Predictions of a model fitted to DFT for known or invented materials (not simulated directly):

Hf5PtAu4 (space group Cmme); ML-DFT (r2SCAN); cohesive energy with spin-orbit coupling: 5.62 eV/atom
ScAl2 (space group P63/mmc); ML-DFT (r2SCAN); cohesive energy with spin-orbit coupling: 4.24 eV/atom
Cu2HfGe (space group Cmcm); ML-DFT (r2SCAN); cohesive energy with spin-orbit coupling: 4.71 eV/atom
Mn2MoF7 (space group C2); ML-DFT (r2SCAN); cohesive energy with spin-orbit coupling: 4.57 eV/atom
YNpGe4 (space group Amm2); ML-DFT (r2SCAN); cohesive energy with spin-orbit coupling: 4.46 eV/atom
BaLaAu2 (space group P4/mmm); ML-DFT (r2SCAN); cohesive energy with spin-orbit coupling: 4.07 eV/atom
YPd4Ag (space group F-43m); ML-DFT (r2SCAN); cohesive energy with spin-orbit coupling: 4.48 eV/atom
La2Pt3InSi4 (space group P-4m2); ML-DFT (r2SCAN); cohesive energy with spin-orbit coupling: 5.41 eV/atom